Machine-learning estimates for materials that may not exist (not first-principles results):

1. TlCdSbCl6 (space group P312): ML-r2SCAN+rVV10 distance to the next valence band 1.001 eV
2. W5Co6Pt (space group Immm): ML-r²SCAN cohesive energy 6.14 eV/atom
3. SmIrZn (space group Cmcm): ML-r²SCAN states at Fermi level 0.487 per eV per atom
4. Y6HgTe3S2 (space group P-6m2): ML-r2SCAN+rVV10 reflectance (633 nm) 41.2 %